Machine-learning estimates, not calculations

Formula  Space group  Case  Functional  Remark  Result
monoclinic hafnium oxide  P2_1/c, monoclinic  arsenic–zirconium complex (As_O–Zr_Hf)  surrogate HSE06  shallow levels aren't counted  transition level above valence band (+1/-1) 2.41 eV
α-alumina  R-3c, rhombohedral  carbon–phosphorus complex (C_O–P_Al)  ML-HSE06  shallow levels aren't counted  transition level above valence band (-2/-4) 7.18 eV
boron nitride  F-43m, cubic  vacancy–copper complex (V_B–Cu_i)  estimated HSE06  -  binding energy (positive if they attract) (v_B(0) + Cu_i(+1) → v_B–Cu_i(+1)) 4.02 eV
gallium nitride  -  strontium–vacancy complex (Sr_Ga–V_Ga)  ML-HSE06  -  binding energy (positive if they attract) (Sr_Ga(-1) + v_Ga(-1) → Sr_Ga–v_Ga(-2)) 0.6 eV
diamond-cubic Ge  Fd-3m  Bi on Ge's site next to a vacancy of Ge  ML-HSE06  -  binding energy (positive if they attract) (Bi_Ge(+1) + v_Ge(-2) → Bi_Ge–v_Ge(-1)) 1.48 eV
gallium phosphide  -  O_i diffusion, -2 charge state  estimated HSE06  -  migration barrier 1.76 eV
monoclinic zirconia  P2_1/c, monoclinic  aluminum–oxygen complex (Al_Zr–O_i)  ML-predicted HSE06  shallow levels aren't counted  transition level below conduction band (0/-1) 3.69 eV
wurtzite AlN  P63mc  interstitial Co next to interstitial Co  ML-estimated HSE06  shallow levels aren't counted  transition level above valence band (+2/+1) 3.8 eV
zinc selenide  -  tungsten–vacancy pair moving on the zinc sublattice, +2 charge state  ML-predicted r²SCAN  -  migration barrier 1.98 eV
beta-gallium oxide  C2/m, monoclinic  arsenic–sodium complex (As_Ga–Na_Ga)  ML-estimated HSE06  -  binding energy (positive if they attract) (between neutral defects) 5.21 eV
beta-silicon nitride  P6_3/m, hexagonal  aluminum–zirconium complex (Al_Si–Zr_Si)  estimated HSE06  shallow levels aren't counted  transition level above valence band (-2/-3) 5.49 eV
α-quartz silica  P3_221, trigonal  carbon–phosphorus complex (C_O–P_O)  estimated HSE06  shallow levels aren't counted  transition level below conduction band (+1/0) 4.25 eV